Estimated by a model fitted to DFT

According to ML-HSE06, a pair made of magnesium at the carbon position and germanium at the carbon position ($\mathrm{Mg_{C}}$–$\mathrm{Ge_{C}}$) in 4H-SiC has a binding energy E$_{b}$ ($\mathrm{Ge_{C}}^{×}$ + $\mathrm{Mg_{C}}^{••}$ → ($\mathrm{Ge_{C}}$-$\mathrm{Mg_{C}}$)$^{••}$, energy cost of separating the pair) of 0.64 eV.
According to ML-estimated HSE06, a pair made of interstitial oxygen and beryllium at the molybdenum position ($\mathrm{O_{i}}$–$\mathrm{Be_{Mo}}$) in molybdenite (MoS$_{2}$) (P6$_{3}$/mmc) has a binding energy E$_{b}$ (neutral defects, energy cost of separating the pair) of 0.97 eV.
According to ML-predicted HSE06, a pair made of interstitial beryllium and a nitrogen-site vacancy ($\mathrm{Be_{i}}$–$\mathrm{V_{N}}$) in 2H-AlN has a binding energy E$_{b}$ ($\mathrm{V_{N}}^{×}$ + $\mathrm{Be_{i}}^{••}$ → ($\mathrm{V_{N}}$-$\mathrm{Be_{i}}$)$^{••}$, energy cost of separating the pair) of 1.4 eV.
According to ML-predicted HSE06, a pair made of interstitial hydrogen and phosphorus at the titanium position ($\mathrm{H_{i}}$–$\mathrm{P_{Ti}}$) in tetragonal SrTiO$_{3}$ (I4/mcm) has a binding energy E$_{b}$ (neutral defects, energy cost of separating the pair) of 0.56 eV.
According to ML-estimated HSE06, Al on Si's site next to Ni on Si's site in diamond cubic Si (Fd-3m) has a binding energy E$_{b}$ ($\mathrm{Al_{Si}}$′ + $\mathrm{Ni_{Si}}^{×}$ → ($\mathrm{Al_{Si}}$-$\mathrm{Ni_{Si}}$)′, energy cost of separating the pair) of 0.57 eV.
At the ML-HSE06 level, Al on Ti's site next to Be on Ti's site in rutile TiO2 (P42/mnm) shows a binding energy E$_{b}$ ($\mathrm{Al_{Ti}}^{×}$ + $\mathrm{Be_{Ti}}^{•}$ → ($\mathrm{Al_{Ti}}$-$\mathrm{Be_{Ti}}$)$^{•}$, energy cost of separating the pair) of 0.73 eV.
According to ML-HSE06, a pair made of zinc at the tungsten position and boron at the tungsten position ($\mathrm{Zn_{W}}$–$\mathrm{B_{W}}$) in 2H-WSe$_{2}$ has a binding energy E$_{b}$ (neutral defects, energy cost of separating the pair) of 0.74 eV.
According to ML-estimated HSE06, a pair made of lanthanum at the hafnium position and germanium at the zirconium position ($\mathrm{La_{Hf}}$–$\mathrm{Ge_{Zr}}$) in ordered Hf$_{0.5}$Zr$_{0.5}$O$_{2}$ (Pc) (modeled as an ordered alloy) has a binding energy E$_{b}$ ($\mathrm{Ge_{Zr}}^{×}$ + $\mathrm{La_{Hf}}$′ → ($\mathrm{Ge_{Zr}}$-$\mathrm{La_{Hf}}$)′, energy cost of separating the pair) of 0.42 eV.
At the ML-predicted HSE06 level, a pair made of zinc at the silicon position and molybdenum at the hafnium position ($\mathrm{Zn_{Si}}$–$\mathrm{Mo_{Hf}}$) in zircon-type HfSiO$_{4}$ shows a binding energy E$_{b}$ (n-type limit, E$_{F}$ = E$_{c}$, energy cost of separating the pair) of -1.76 eV.
At the ML-estimated HSE06 level, a pair made of niobium at the calcium position and lanthanum at the calcium position ($\mathrm{Nb_{Ca}}$–$\mathrm{La_{Ca}}$) in fluorite CaF$_{2}$ shows a binding energy E$_{b}$ ($\mathrm{La_{Ca}}^{×}$ + $\mathrm{Nb_{Ca}}$′ → ($\mathrm{La_{Ca}}$-$\mathrm{Nb_{Ca}}$)′, energy cost of separating the pair) of 1.04 eV.
According to ML-estimated HSE06, a pair made of interstitial copper and an aluminum substitutional ($\mathrm{Cu_{i}}$–$\mathrm{Al_{Ge}}$) in α-Ge has a binding energy E$_{b}$ (n-type limit, E$_{F}$ = E$_{c}$, energy cost of separating the pair) of 0.42 eV.
According to estimated HSE06, a pair made of interstitial oxygen and aluminum at the boron position ($\mathrm{O_{i}}$–$\mathrm{Al_{B}}$) in hexagonal BN has a binding energy E$_{b}$ ($\mathrm{Al_{B}}^{×}$ + $\mathrm{O_{i}}^{×}$ → ($\mathrm{Al_{B}}$-$\mathrm{O_{i}}$)$^{×}$, energy cost of separating the pair) of 0.91 eV.
According to ML-estimated HSE06, a pair made of a beryllium substitutional and a silver substitutional ($\mathrm{Be_{C}}$–$\mathrm{Ag_{C}}$) in C (Fd$\bar{3}$m) has a binding energy E$_{b}$ (n-type limit, E$_{F}$ = E$_{c}$, energy cost of separating the pair) of -1.98 eV.
At the ML-predicted HSE06 level, a pair made of tungsten at the indium position and sulfur at the phosphorus position ($\mathrm{W_{In}}$–$\mathrm{S_{P}}$) in cubic InP (F$\bar{4}$3m) shows a binding energy E$_{b}$ ($\mathrm{S_{P}}^{•}$ + $\mathrm{W_{In}}^{×}$ → ($\mathrm{S_{P}}$-$\mathrm{W_{In}}$)$^{•}$, energy cost of separating the pair) of 0.4 eV.
According to ML-estimated HSE06, a pair made of lanthanum at the hafnium position and cadmium at the hafnium position ($\mathrm{La_{Hf}}$–$\mathrm{Cd_{Hf}}$) in m-HfO$_{2}$ has a binding energy E$_{b}$ ($\mathrm{Cd_{Hf}}^{×}$ + $\mathrm{La_{Hf}}$′ → ($\mathrm{Cd_{Hf}}$-$\mathrm{La_{Hf}}$)′, energy cost of separating the pair) of 0.96 eV.
At the surrogate HSE06 level, a pair made of tantalum at the gallium position and fluorine at the oxygen position ($\mathrm{Ta_{Ga}}$–$\mathrm{F_{O}}$) in monoclinic Ga$_{2}$O$_{3}$ shows a binding energy E$_{b}$ ($\mathrm{F_{O}}^{•}$ + $\mathrm{Ta_{Ga}}^{×}$ → ($\mathrm{F_{O}}$-$\mathrm{Ta_{Ga}}$)$^{•}$, energy cost of separating the pair) of 0.01 eV.